{"formula": "tetragonal NaLi₃MnN₃", "sg": "P4₂/nnm", "xc": "ML-DFT-r2SCAN", "shear modulus [GPa]": 48.3}
{"formula": "P4/mbm Hf3Ge2(100) on P63/mmc MoTe2(0001), fit 2", "xc": "ML-r2SCAN+rVV10", "remark": "this method failed a lab check", "work of separation [J/m²]": 1.18}
{"formula": "tetragonal Lu₂NiAg", "sg": "P4/mmm", "case": "(112) surface plane", "xc": "ML-RPBE", "adsorption energy of Cl by RPBE [eV]": -2.53}
{"formula": "rhombohedral NdRh₄Zn₃", "sg": "R-3m", "xc": "ML-DFT-r2SCAN", "bulk modulus [GPa]": 152}
{"formula": "orthorhombic YNbRh₂Sb₂", "sg": "Pmn2₁", "xc": "ML-DFT-r2SCAN", "hole mass [m_e]": 0.75}
{"formula": "cubic La₈MgAl₂", "sg": "P-43m", "xc": "ML-DFT-r2SCAN", "plasma frequency [eV]": 2.18}
{"formula": "tetragonal Ag₂InGaSe₄", "sg": "I-4", "case": "manganese at the gallium position", "xc": "ML-DFT-HSE06", "remark": "further charges may be stable", "transition level above valence band (+1/0) [eV]": 0.01}
{"formula": "amorphous Sb53Mg39Ti8 oxynitride with 23% N", "xc": "ML-DFT-HSE06", "remark": "a learned potential made the glass", "estimated gap with tail states [eV]": 3.02}